Crystal  Space group  Method  Remark  Result
orthorhombic Ti₂Te(101) slab  No. 58  ML-PBEsol  -  work function 3.8 eV
a-SiO₂/a-HfO₂ heterostructure with a ternary oxide interlayer of 75 cation% Nb and 25 cation% Tl  -  ML-r2SCAN  a learned potential made the glass; this method failed a lab check; the HfO2 is largely crystalline  threshold shift -0.43 V
amorphous Zr46Ga54  -  ML-r2SCAN  a learned potential made the glass; the modulus is about 15% above a fully relaxed glass's  Young's modulus 106 GPa
RbScGeS4  P21  ML-r2SCAN  without LO-TO splitting  top optical phonon 431 cm⁻¹